Estimates for ideal, clean interfaces

formula & theory & remark & ideal work of separation [J m⁻²] \\
\hline
hexagonal tungsten disulfide (0001) on top of cubic scandium nitride (100) & ML-estimated r²SCAN+rVV10 & - & 0.5 \\
titanium nitride (001) in contact with rutile-structured ruthenium dioxide (110) & ML-estimated r²SCAN+rVV10 & this method has passed no lab check, and failed one on pairs that react & 2.7 \\
monoclinic Hf$_2$Te(001) on top of rhombohedral bismuth selenide (0001) & ML-estimated r²SCAN+rVV10 & this method failed a lab check: work of separation & 0.7 \\
tetragonal ruthenium dioxide (101) on top of orthorhombic thallium iodide (010) & ML-estimated r²SCAN+rVV10 & this method failed a lab check: work of separation & 0.6 \\